Machine-learning estimates for possibly hypothetical materials (not calculations)

We ran ML-r2SCAN on Ac₂ZnTiO₆ (P2₁/c, no. 14) and found that its effective longitudinal optical phonon frequency is 66.7 meV.
When Sr₃N₂ (C2/m, no. 12) is calculated with ML-r2SCAN, the effective longitudinal optical phonon frequency is 43.1 meV.
When La₃In₂GeTe₃Se₆ (P1, no. 1) is calculated with ML-r2SCAN+rVV10 and r2SCAN, the effective longitudinal optical phonon frequency is 18.4 meV.
When Mo₂SeS₃ (P3m1, no. 156) is calculated with ML-r2SCAN+rVV10 and r2SCAN, the effective longitudinal optical phonon frequency is 40.1 meV.
We ran ML-r2SCAN on Gd₂Si₂O₇ (Pnma, no. 62) and found that its effective longitudinal optical phonon frequency is 64.1 meV.
When Bi₂Ge₂Se₅ (P-3m1, no. 164) is calculated with ML-r2SCAN, the effective longitudinal optical phonon frequency is 18.0 meV.
We ran ML-r2SCAN on ZnAlGeN₃ (Pna2₁, no. 33) and found that its effective longitudinal optical phonon frequency is 91.9 meV.
When Ba3BS4Cl (Pnma) is calculated with ML-r2SCAN+rVV10 and r2SCAN, the effective longitudinal optical phonon frequency is 25.4 meV.
We ran ML-r2SCAN+rVV10 and r2SCAN on Mn₈Ca₁₄O₁₂Sr₂ (P2₁/c, no. 14) and found that its effective longitudinal optical phonon frequency is 45.5 meV.
We ran ML-r2SCAN on Sr₂Al₂O₅ (Ima2, no. 46) and found that its effective longitudinal optical phonon frequency is 64.5 meV.
We ran ML-r2SCAN on KCa(N₃)₃ (C2/c, no. 15) and found that its effective longitudinal optical phonon frequency is 36.4 meV.
We ran ML-r2SCAN+rVV10 and r2SCAN on BaYAgSe2O (Cmcm) and found that its effective longitudinal optical phonon frequency is 30.3 meV.
When Sc₇TiV₇O₂₈(CO₄) (Fmm2, no. 42) is calculated with ML-r2SCAN, the effective longitudinal optical phonon frequency is 70.9 meV.
When olivine-type NaTbGeO₄ is calculated with ML-r2SCAN, the effective longitudinal optical phonon frequency is 61.0 meV.
We ran ML-r2SCAN+rVV10 and r2SCAN on CsDyZnTe₃ (Cmcm, no. 63) and found that its effective longitudinal optical phonon frequency is 17.1 meV.
When Ba4Sn3GeS8 (P42/nnm) is calculated with ML-r2SCAN+rVV10 and r2SCAN, the effective longitudinal optical phonon frequency is 25.2 meV.